# ML estimates (not simulated directly)

With ML-r²SCAN+rVV10, we obtain for a B1 KI(110)/cubic Laves phase ScNi2(110) junction a d_min (film–substrate) of 2.69 angstrom. Calculations on Pu2TlK3S6 (space group C2/m) with ML-r²SCAN + spin-orbit coupling yield a conduction-band spin splitting Δc of 0.0 meV. With ML-r2SCAN, we obtain for BiPd12Y3 (space group P4/mmm) an absorption cross section per unit volume of a small sphere in water from 700 to 1350 nm of 5.50 μm²/μm³. Calculations on La2Zn4InAl3 (space group P-4m2) with ML-r2SCAN yield an absorption cross section per unit volume of a small sphere in water from 400 to 700 nm of 12.4 μm²/μm³. With ML-r2SCAN, we obtain for Y3Hf3Cu4Si6Au2 (space group P-62m) an Im ε_inter at ħω = 3 eV of 15.1. Calculations on InLiRb2Br6 (space group I4/m) with ML-r²SCAN + spin-orbit coupling yield a conduction-band spin splitting Δc of 0.0 meV. With ML-r²SCAN shifted to the HSE06 gap, we obtain for cubic WCaSr2O6 a νd of 27.1. Calculations on SmCaC2Br (space group Pmmn) with ML-r2SCAN yield a ρλ along the worst axis of 229 ×10⁻¹⁶ Ω m². With ML-r2SCAN, we obtain for AgMnCaP (space group P4/nmm) a smallest principal Drude plasma energy ħω_p of 1.63 eV. With ML-r²SCAN+U, we obtain for NiMgGeO4 (space group P4_122) (temp. 300 K) a phonon frequency below which 90% of the heat is carried of 147 cm^-1. With ML-r2SCAN, we obtain for Mg2PdAu8 (space group C2/m) an unscreened Drude plasma frequency ħω_p of 6.54 eV. With ML-r2SCAN, we obtain for Al3Pd3Y2Nd (space group Amm2) a Debye temperature (ΘD) of 269 K.